Estimates, from a fitted model

For each compound: ML-estimated heat of formation [eV/atom]; ML-estimated coefficient of thermal expansion [10⁻⁶/K]
ZnPd3F14 -1.50, 19.5
CdF<sub>2</sub>H<sub>2</sub>O -1.73, 18.8
CClO -0.53, 33.4
CsFe<sub>3</sub>Se<sub>10</sub>TcTl<sub>3</sub> -0.49, 19.6
LuFe3La2O8 [Pn-3m] -2.78, 10.2
AlTeO4 -2.11, 7.6
NaNdO<sub>2</sub> (sodium neodymium oxide) -2.97, 14.9
Sr<sub>2</sub>VBiO<sub>6</sub> (strontium vanadium bismuth oxide) -2.63, 12.3
hexagonal Na<sub>6</sub>CdO<sub>4</sub> (sodium cadmium oxide) [P6<sub>3</sub>mc] -1.47, 21.8
ErH₃ -0.62, 13.2
cubic intermetallic CdCu<sub>2</sub> [Fd-3m] -0.03, 19.2
Hg5S4Cl2 -0.42, 27.3
As<sub>4</sub>ErLaZn<sub>3</sub> -0.87, 12.8
intermetallic Bi<sub>4</sub>K<sub>3</sub> -0.39, 28.9
Cu3MoO6 -1.27, 8.5
cubic Cs<sub>2</sub>F<sub>6</sub>Ni [Fm-3m] -2.34, 33.3
BAsW3S10 -0.53, 12.4
CsBrO2Co2 -1.40, 20.0
MgN<sub>2</sub> (magnesium nitride) -0.31, 13.2
Nd<sub>0.96</sub>La<sub>0.04</sub>CoO<sub>2.985</sub> (neodymium lanthanum cobalt oxide) -2.59, 10.1
CuH<sub>6</sub>O<sub>7</sub>Se -0.96, 17.8
Ag<sub>3</sub>PSe<sub>3</sub> -0.15, 17.4
Tl<sub>0.368</sub>Ga<sub>0.552</sub>Co<sub>2.07</sub>S<sub>4</sub> (thallium gallium cobalt sulfide) -0.59, 11.0
intermetallic Zr<sub>7</sub>Rh<sub>3</sub> -0.59, 9.2
Tl2S3 -0.24, 20.7
Li3FeSb2Cl2O5 -1.77, 15.8
WSb<sub>2</sub> (tungsten antimonide) 0.06, 9.0
Hf<sub>3</sub>Bi<sub>2</sub>Se<sub>9</sub> (hafnium bismuth selenide) -1.03, 11.7
Sr<sub>3</sub>InF<sub>9</sub> (strontium indium fluoride) -3.77, 18.8
Si3Sc4 -0.89, 11.1
TeBr2 -0.32, 32.1
Ba<sub>3</sub>Ir<sub>2</sub>O<sub>7</sub> (barium iridium oxide) -2.07, 12.9